Estimates, from a fitted model

Columns: ML-estimated average volume per atom [Å³]; ML-estimated Debye temperature [kelvin]; ML-estimated bulk modulus [GPa]; ML-estimated energy of formation [eV/atom]
Dy6WO12 (dysprosium tungsten oxide) = 13.57 400 158 -3.60
Cd8Rh4Te3 = 20.8 203 82 -0.35
RbSn2Au4 intermetallic = 23.7 138 59 -0.24
TiCuSb (titanium copper antimonide) = 17.46 299 93 -0.38
Ba2Bi0.6N0.4 = 38.6 131 24.9 -0.82
BaCrH2S5 = 20.1 234 26.8 -0.87
Yb4In23Ni6 intermetallic (C2/m, #12) = 21.5 212 71 -0.35
Ba2MgCrO6 (barium magnesium chromium oxide) = 13.25 444 115 -2.71